Estimated by a model fitted to DFT

AlN, defect pair of Li at an interstitial site and O at an interstitial site | surrogate HSE06 (remark: shallow levels aren't counted) | transition level above valence band (+1/-1): 2.58 eV
alpha-Al2O3 (R-3c), F on O's site next to interstitial Na | ML-predicted HSE06 | binding energy (positive if they attract) (F_O(-1) + Na_i(-1) → F_O–Na_i(-2)): 1.4 eV
4H-CSi (P6₃mc), diffusion of interstitial Ba, +2 charge state | ML-predicted r²SCAN | migration barrier: 2.34 eV
OZn, defect pair of Zn-site Ag and Zn-site Y | ML-predicted HSE06 | binding energy (positive if they attract) (between neutral defects): 1.95 eV
o-HfO₂ (Pca2₁), defect pair of H at an interstitial site and Mn at an interstitial site | estimated HSE06 (remark: shallow levels aren't counted) | transition level above valence band (+3/+2): 2.56 eV
diamond cubic Si (Fd-3m), Ag on Si's site next to N on Si's site | ML-predicted HSE06 (remark: shallow levels aren't counted) | transition level above valence band (+1/0): 0.19 eV
GaN, defect pair of N-site Br and Ga-site Zn | ML-estimated HSE06 | binding energy (positive if they attract) (Br_N(+2) + Zn_Ga(-1) → Br_N–Zn_Ga(+1)): 1.53 eV
rhombohedral FOY (R3̄m), diffusion of Y-site B via Y vacancies, -3 charge state | ML-HSE06 | migration barrier: 2.4 eV
hexagonal La2O3 (P-3m1), interstitial Cr next to interstitial N | surrogate HSE06 | binding energy (positive if they attract) (Cr_i(+2) + N_i(-1) → Cr_i–N_i(+1)): 1.22 eV
Si2N2O (Cmc21), Cu on Si's site next to F on O's site | ML-HSE06 (remark: shallow levels aren't counted) | transition level above valence band (+1/0): 0.34 eV
2H-MoS2 (P63/mmc), Sr on Mo's site next to W on Mo's site | surrogate HSE06 (remark: shallow levels aren't counted) | transition level below conduction band (-1/-2): 0.74 eV
cubic diamond (C), defect pair of a substitutional Sc atom and a substitutional Sr atom | estimated HSE06 | binding energy (positive if they attract) (Sc_C(-1) + Sr_C(0) → Sc_C–Sr_C(-1)): 5.31 eV